Machine-learning estimates, not calculations

film of cubic Ge(110) on hexagonal InGaO3(11-20)
functional: surrogate r²SCAN+rVV10
separation work: 1.52 J/m²

film of cubic RuAl(111) on orthorhombic Ag5SbS4(110)
functional: surrogate r²SCAN+rVV10
remark: this method failed a lab check: work of separation
separation work: 3.1 J/m²

film of cubic CsCl(110) on hexagonal InGaO3(0001)
functional: surrogate r²SCAN+rVV10
separation work: 0.42 J/m²

film of hexagonal PtSn(10-10) on cubic BaSnO3(100)
functional: surrogate r²SCAN+rVV10
remark: this method failed a lab check: work of separation
separation work: 1.4 J/m²

film of tetragonal Cu2HgGeS4(001) on tetragonal PrOCl(001)
functional: surrogate r²SCAN+rVV10
separation work: 0.45 J/m²

Pm-3m VRh3(100) on Pnma NaMgF3(010)
functional: surrogate r²SCAN+rVV10
remark: this method failed a lab check: work of separation
separation work: 0.95 J/m²

film of tetragonal NbP(001) on rhombohedral GeTe(11-20)
functional: surrogate r²SCAN+rVV10
remark: this method failed a lab check: work of separation
separation work: 2.63 J/m²

F-43m AlSb(111)A on R-3m Ca2PI(0001)
functional: surrogate r²SCAN+rVV10
separation work: 0.54 J/m²

film of orthorhombic W2C(010) on rhombohedral Pt2Te3(0001)
functional: surrogate r²SCAN+rVV10
separation work: 2.03 J/m²

P-3m1 AgScSe2(10-10) on F-43m NdPdBi(110)
functional: surrogate r²SCAN+rVV10
separation work: 1.29 J/m²

film of orthorhombic VB(010) on rhombohedral LaCuO2(01-12)
functional: surrogate r²SCAN+rVV10
remark: this method failed a lab check: work of separation
separation work: 2.52 J/m²

Re(0001) on Si-ended W5Si3(110) (W5Si3 structure)
functional: surrogate r²SCAN+rVV10
remark: this method has passed no lab check, and failed one on pairs that react
ideal work of separation (W_sep): 4.28 J/m²

Pmmn Cu3Al(001) on Fm-3m NiSi2(111)
functional: surrogate r²SCAN+rVV10
separation work: 2.48 J/m²

film of hexagonal Ru(10-10) on monoclinic MgV2O6(001)
functional: surrogate r²SCAN+rVV10
remark: this method failed a lab check: work of separation
separation work: 1.5 J/m²

film of zinc-blende BeTe(110) on orthorhombic BaAu2P4(001)
functional: surrogate r²SCAN+rVV10
separation work: 0.55 J/m²

film of cubic Mo3Si(110) on hexagonal Hf5Al3N(10-10)
functional: surrogate r²SCAN+rVV10
separation work: 4.24 J/m²